In on Mg's site in MgGeS3 (I4) was studied in ML-HSE06 (remark: further charges may be stable), where its E(+/0) - E_VBM equals 2.5 eV.
MgIn2Ga6 (P6/mmm) was studied in ML-r²SCAN, where its estimated band gap equals 0.0 eV.
Sc3GaCu8Si3BS16 (P-1) was studied in ML-r2SCAN and PBEsol+U, where its low-frequency dielectric constant equals 13.
In5Zn2Al3Mg (P2/m) was studied in ML-r²SCAN, where its bulk modulus B0 equals 56 GPa.
Within ML-r2SCAN+rVV10, a dilute Ba solute in Pb (R-3m) is found to have an impurity solution energy relative to its pure element of -1.3 eV.
TcNbSi4 (P3m1) was studied in ML-r²SCAN, where its bulk modulus B0 equals 197 GPa.
Nb6Cd4Se30S (P-1) was studied in ML-r2SCAN+rVV10, where its bulk modulus B0 equals 27 GPa.
Within ML-r2SCAN with HSE06 band edges, P vacancy in Zn2Sn2As3P (C2) (remark: further charges may be stable) is found to have an E(0/-) - E_VBM of 0.6 eV.
KCo(HCO2)3 (Aea2) was studied in ML-r²SCAN, where its electron effective mass equals 14 m₀.
V2SiTeSe2O14 (P-1) was studied in ML-r2SCAN+rVV10, where its estimated band gap equals 2.1 eV.
CuZn8Ba23O32 (Pmmm) was studied in ML-r2SCAN0, where its estimated band gap equals 3.6 eV.
The (La_Y + Y_La) defect complex in Y2La2I (P4/mmm) (charge: 0) was studied in ML-r2SCAN+rVV10, where its ΔE for site exchange of a nearby atom pair equals 0.0 eV.